Learned estimates of DFT results for real and hypothetical materials (not simulated directly)

formula; symmetry; case; functional; lattice thermal conductivity κ_pure of isotopically pure material [W m⁻¹ K⁻¹]
Y5LiSe8; F-43m, no. 216; at 300 kelvin; ML-r2SCAN+rVV10; 2.66
In7Te10; P21, no. 4; at 300 kelvin; ML-r2SCAN+rVV10; 0.68